Machine-learning estimates, not calculations

1. film of SrZn2P2(0001) [P-3m1] on silica(001) [I-42d]: estimated r²SCAN+rVV10 work of separation 1.15 J/m²